Estimates, from a fitted model

# ML-estimated band-gap energy [electron volts]
Rb₀.₉₆K₀.₀₄Br (Fm3̄m, No. 225): 6.98
RbScTe₄O₁₀: 3.74
Cs₀.₉₆K₀.₀₄SbS₂: 2.40
Fm-3m Cd0.92Ba0.08O: 2.61
Pca21 K4La2S11: 2.79
P21/c Tl3CuNb2S12: 1.22
MgBiSe0.5S0.5O: 1.32
K₄Ge₃La₆O₁₇: 5.05
AgGa₀.₆₉In₀.₃₁Te₂: 1.17
Rb₂CsAs: 0.86
TlS₀.₁₅Se₀.₈₅: 0.85
Cu₂CdGeS₀.₅Se₃.₅: 1.38
AgCaPSe₃: 2.18
Fe₂ScHoSr₂O₈: 2.10
Cd₀.₀₅Mg₀.₉₅F₂: 10.98
P₂Pd₂.₂₅Pt₀.₇₅S₈: 1.93
Al₀.₉₅In₀.₀₅N: 5.43
ordered Rb₁.₅Na₀.₅WO₄: 5.57
Pr₂NiSrO₅ (C2/c, No. 15): 2.29
LaHBr₀.₅I₁.₅: 4.12
Be₀.₅Zn₀.₅O: 5.19
Li₂Zn₀.₀₅Cd₂.₉₅Te₄O₁₂: 3.99
Sr₀.₀₆Ba₁.₉₄In₂O₅: 3.01
Er₂S₀.₉₂N₀.₀₈O₂: 4.37